Within ML-DFT (r2SCAN), rhombohedral Sc2Ga7La3 (R-3m) is found to have a plasma energy of 3.08 eV.
Within ML-DFT (r2SCAN), monoclinic Cu18Co15V2Sc6Y2 (Pm) is found to have a plasma energy of 2.24 eV.
Within ML-DFT (r2SCAN), monoclinic Ni4FeMn (C2/c) is found to have a plasma energy of 4.66 eV.
orthorhombic Ga3Te (Imma) was studied in ML-r2SCAN+rVV10, where its plasma energy equals 6.08 eV.
ZrAgBe (P-3m1) was studied in ML-DFT (r2SCAN), where its plasma energy equals 3.56 eV.
Within ML-DFT (r2SCAN), Ti5InAl4 (P4/mmm) is found to have a plasma energy of 3.87 eV.
tetragonal Pd8Ca (I4/mmm) was studied in ML-DFT (r2SCAN), where its plasma energy equals 4.67 eV.
Within ML-DFT (r2SCAN), monoclinic Pt2Bi4YLa (P2/m) is found to have a plasma energy of 3.60 eV.